Surrogate-model predictions

film of P63/mmc Ti(10-10) on P42/m PdS(001); ML-r2SCAN+rVV10 (remark: this method failed a lab check: work of separation); work of separation 4.65 J/m²
film of Pm-3m YAg(111) on R-3 BiI3(0001); ML-r2SCAN+rVV10 (remark: this method failed a lab check: work of separation); work of separation 1.26 J/m²
film of Pm-3m FeCo(110) on Fm-3m Au(111); ML-r2SCAN+rVV10; work of separation 3.32 J/m²
Pt(111)/LiYF4(112) (scheelite structure) stack; ML-r2SCAN+rVV10 (remark: this method failed a lab check: a work of adhesion's change between two substrates); work of separation 0.52 J/m²